| compound | symmetry | theory | result |
|---|---|---|---|
| Ba17Ca7Ga14P30 | P1 | ML-r2SCAN+rVV10 | phonon free energy at 100 K 28 meV atom⁻¹ |
| Cc Cu2SiS3(010) on P42/mnm TiO2(100) | - | ML-r2SCAN+rVV10 with HSE06 band edges | ΔE_c (Cu2SiS3 relative to TiO2) 1.5 eV |
| Fm-3m TiC(100) on Fm-3m Cu(111), fit 3 | - | ML-r2SCAN+rVV10 | ΔΦ (TiC relative to Cu) -0.3 eV |
| NbSe2Br2 | P-1 | ML-r2SCAN with spin–orbit coupling | energy separation of the spin-split valence bands 0.0 meV |